These calculated values have been blurred a little, so none is exact.

Within approximate HSE06 hybrid DFT, the trap level Et − Ev (−3/−1) for Ga on Al's site next to Mg on Al's site in alpha-Al2O3 (R-3c) (remark: some electrons of Ga_Al–Mg_Al(-3) may be the host's own) comes to about 8.16 eV.
We consider a nearest-neighbor Be_Al–Hf_Al pair in AlN (aluminium nitride), for which the approximate PBE0 trap level Et − Ev (0/+1) is 0.51 eV.
Based on approximate HSE06 hybrid DFT, the trap level Et − Ev (0/+1) for P_In in InP (indium(III) phosphide) is estimated at 1.01 eV.
The table lists the approximate HSE06 hybrid DFT trap level Et − Ev (+1/+3) for a nearest-neighbor Sb_Ge–V_Ge pair in tetragonal germanium oxide (remark: the host may rearrange around Sb_Ge–v_Ge(+3); a lower state of Sb_Ge–v_Ge(+3) may be missing; the host may rearrange around Sb_Ge–v_Ge(+1)) as 0.11 eV.
Result for a nearest-neighbor In_Hf–S_O pair in m-hafnium dioxide (remark: a level of In_Hf–S_O may be missing), approximate PBE0 level, trap level Et − Ev (−1/+1): 2.7 eV.
We report the approximate PBE0 acceptor ionization energy (−1/0) for a nearest-neighbor C_B–N_B pair in hexagonal boron nitride as 4.16 eV.
Within the approximate r2SCAN meta-GGA approximation, the trap level Et − Ev (0/+1) for a nearest-neighbor Al_Zn–V_Zn pair in ZnO (zinc(II) oxide) takes the value -0.30 eV.
For the trap level Et − Ev (−3/−1) for a nearest-neighbor C_N–Ge_Si pair in beta-trisilicon tetranitride (P6₃/m, No. 176) (remark: some electrons of C_N–Ge_Si(-3) may be the host's own), the approximate r2SCAN meta-GGA value is about 4.4 eV.
Modelling a nearest-neighbor Oᵢ–Oᵢ pair in HfZrO₄ (hafnium zirconate) (Pc, No. 7, ordered alloy phase) with approximate r2SCAN meta-GGA, one finds that the trap level Et − Ev (0/+2) is -0.08 eV.
Density functional theory with approximate HSE06 hybrid DFT puts the trap level Et − Ev (0/+2) for a nearest-neighbor Hᵢ–Hᵢ pair in cubic scandium(III) oxide at about 2.89 eV.
If approximate HSE06 hybrid DFT is used for a nearest-neighbor Ta_Hf–Hᵢ pair in baddeleyite-type hafnium dioxide, the resulting trap level Et − Ev (0/+2) is 3.51 eV.
For Mg on Al's site next to interstitial H in θ-Al2O3 (C2/m), the approximate HSE06 hybrid DFT trap level Et − Ev (−2/0) is 5.2 eV.
Question: For Sc on Hf's site next to Sr on Hf's site in HfZrO4 (Pc, an ordered alloy) (remark: the host may rearrange around Sc_Hf–Sr_Hf(+1)), what is the trap level Et − Ev (0/+1) in approximate r2SCAN meta-GGA? Answer: about -0.15 eV.
We consider a nearest-neighbor F_O–Zr_Al pair in sapphire (aluminium oxide), for which the approximate HSE06 hybrid DFT trap level Et − Ev (−2/−1) is 6.7 eV.
For N_O in rhombohedral lanthanum aluminum oxide, approximate r2SCAN meta-GGA gives the acceptor ionization energy (−1/0) as 0.81 eV.
For the acceptor ionization energy (−1/0) of a nearest-neighbor Sn_Si–Oᵢ pair in α-quartz silicon dioxide (P3₂21, No. 154) (remark: the host may rearrange around Sn_Si–O_i(-1)), approximate HSE06 hybrid DFT yields about 3.1 eV.
The trap level Et − Ev (0/+1) obtained with approximate r2SCAN meta-GGA for a nearest-neighbor C_N–Hᵢ pair in AlN (aluminium nitride) is 0.90 eV.
